compound; symmetry; system; functional; result
Ca3Ga2P4; C2/c; temperature: 300; ML-DFT (r2SCAN); mean lattice thermal conductivity with one isotope of each element at 300 K by the Boltzmann equation in r2SCAN 2.22 W/(m K)
Ba5Fe2Mo2O18Zr2; P-31c; -; ML-DFT (r2SCAN); mean lattice thermal conductivity with one isotope of each element at 300 K by the Boltzmann equation in r2SCAN 2.52 W/(m K)
Br2Cl4TcTl2; I4/mmm; -; ML-r2SCAN+rVV10; mean lattice thermal conductivity with one isotope of each element at 300 K by the Boltzmann equation in r2SCAN 0.42 W/(m K)
tetraindium tritelluride; Pnnm; at 300 K; ML-r2SCAN+rVV10; isotopically pure lattice thermal conductivity 0.65 W/(m K)
Cd2GeP4Sn; I-4; -; ML-DFT (r2SCAN); mean lattice thermal conductivity with one isotope of each element at 300 K by the Boltzmann equation in r2SCAN 14.8 W/(m K)
NaMgP; P4/nmm; at 300 K; ML-DFT (r2SCAN); isotopically pure lattice thermal conductivity 2.87 W/(m K)
beryllium selenide; F-43m; -; ML-r2SCAN+rVV10; mean lattice thermal conductivity with one isotope of each element at 300 K by the Boltzmann equation in r2SCAN 171 W/(m K)
In4S4Si; Pa-3; at 300 K; ML-DFT (r2SCAN); isotopically pure lattice thermal conductivity 4.1 W/(m K)
RaIr4S8 (radium iridium sulfide); C2/m; temperature: 300; ML-r2SCAN+rVV10; mean lattice thermal conductivity with one isotope of each element at 300 K by the Boltzmann equation in r2SCAN 8.9 W/(m K)
Cd2ZnSe3 (cadmium zinc selenide); Cc; -; ML-r2SCAN+rVV10; mean lattice thermal conductivity with one isotope of each element at 300 K by the Boltzmann equation in r2SCAN 4.3 W/(m K)
Ca4PtO6 (calcium platinum oxide); R-3c; at 300 K; ML-DFT (r2SCAN); isotopically pure lattice thermal conductivity 3.7 W/(m K)
Er6Li2O7Se3; P-3m1; temperature: 300; ML-DFT (r2SCAN); mean lattice thermal conductivity with one isotope of each element at 300 K by the Boltzmann equation in r2SCAN 6.4 W/(m K)